Surrogate-model predictions

When Pt (001) bonded to Mo-terminated Mo$_3$Si (110) is calculated with surrogate r2SCAN+rVV10 (remark: this method has passed no lab check, and failed one on pairs that react), the interfacial cleavage energy is 5.6 J/m2.
We ran surrogate r2SCAN+rVV10 on rutile RuO$_2$ (101) on a hexagonal Tc (10$\bar{1}$0) substrate and found that its work of separation (WoS) is 3.9 J/m2.
When P63/mcm Hf5Ge3(10-10) on I4/mmm Mn2Au(001) is calculated with surrogate r2SCAN+rVV10, the work of separation (WoS) is 3.5 J/m2.
We ran surrogate r2SCAN+rVV10 on orthorhombic ZrSi (111) on a β-WP$_2$ (010) substrate and found that its work of separation (WoS) is 2.3 J/m2.